Estimates, from a fitted model

Columns: ML-estimated bulk modulus B [GPa]; ML-estimated enthalpy of formation [eV/atom]
NaAl3F10 71 -3.80
Cr2RhN 230 -0.39
P5Ir4 240 -0.70
Ca2EuTaO6 140 -3.44
F2 4.0 -0.22
Al1.95In0.05Te3 (space group P2_1/c, No. 14) 25 -0.67
Zr2Sn4N6C 67 -0.53
Zn(GaH4)2 11 0.05